Estimates, from a fitted model

ML-estimated highest zone-center phonon frequency [cm⁻¹]:
Ce2B5: 880
Ti2CuGe3Mo2 (No. 194): 350
Ba2TmSbO6: 760
NbRuSe4: 320
Na2Se5: 250
Ag2Hg2W1.2S1.8O12: 1200
ZnBi2B2Se7: 730
Mn0.38Fe0.62HfO3: 720
Li0.5Na0.5Ni2IO2: 690
CsGaH4: 1800
TlGaF6: 600
TbGa2AgS5: 400
Ca3Nb2B3S13: 850
silver(I) hexafluoroarsenate: 700
Ni0.2Li0.8C0.97: 1900
Ag2Mg3CrO8 (No. 227): 790